Rough figures, taken from calculations and perturbed at random

Formula & Symmetry & System & Functional & Remark & Result \\
\hline
α-Al2O3 & - & 1NN complex of a vacancy on the O sublattice with substitutional Hf on the Al site & approximate HSE06 & - & transition level above valence band (-2/-3) 7.22 eV \\
Hf0.5Zr0.5O2 in hafnia's polar orthorhombic form, with Hf and Zr in alternate (001) planes & - & complex of a N atom occupying an O site and Sc substituting for Hf & approximate HSE06 & - & energy of the +2/+1 transition above the valence band top 1.71 eV \\
monoclinic HfO2 & - & S occupying one O site immediately neighbouring the Hf monovacancy & approximate HSE06 & S_O–v_Hf can rearrange into a lower defect & transition level above valence band (-2/-4) 3.4 eV \\
orthorhombic Si2N2O & - & O vacancy & approximate HSE06 & - & +2/0 level relative to the VBM 1.5 eV \\
crystalline InGaZnO4, with Ga and Zn ordered in rows & - & interstitial O & approximate HSE06 & - & transition level above valence band (0/-2) 2.42 eV \\
bixbyite Sc2O3 & - & Al at a site normally held by Sc directly beside F substituting for O & approximate HSE06 & - & 0/-1 level relative to the VBM 5.38 eV \\
wurtzite GaN & P63mc & complex of the N_i defect and an interstitial H atom at nearest-neighbour separation & approximate HSE06 & - & +2/+1 charge-state transition energy above the VBM -0.01 eV \\
silicon & - & N occupying one Si site and substitutional Zn on the Si site side by side & approximate HSE06 & at or just beyond a band edge in HSE06 & thermodynamic charge transition level (+1/0) from the valence band -0.59 eV \\
β-Si3N4 & - & Si_N substitution next to an O_i interstitial & approximate HSE06 & Si_N–O_i(+1) can rearrange into a lower defect; the host may rearrange around Si_N–O_i(+1); Si_N–O_i can rearrange into a lower defect & transition level for +1/-1 relative to the VBM 2.36 eV \\
monoclinic ZrO2 & - & Ca at a site normally held by Zr and substitutional Si on the Zr site on neighbouring sites & approximate HSE06 & some electrons of Ca_Zr–Si_Zr(-3) may be the host's own & transition level for -2/-3 relative to the VBM 5.6 eV \\
zinc-blende GaP & - & substitutional Zn on the Ga site as a nearest neighbour of a single P vacancy & approximate HSE06 & - & ε(+2/0) − E_V 0.02 eV \\